Estimated by a model fitted to DFT

formula  theory  remark  work of separation W_sep [J m⁻²]
Bi2Se3(0001) deposited on Hf2N2S(01-11)  surrogate r2SCAN+rVV10  -  0.27
P4/mmm TaRu(101) on I4/mmm Y2BiO2(101)  surrogate r2SCAN+rVV10  -  2.26
ZnO2H2(001) deposited on MgSb2O6(101)  surrogate r2SCAN+rVV10  -  1.71
Nb2AlC(0001) deposited on Na3Sb(10-10)  surrogate r2SCAN+rVV10  this method failed a lab check: work of separation  1.28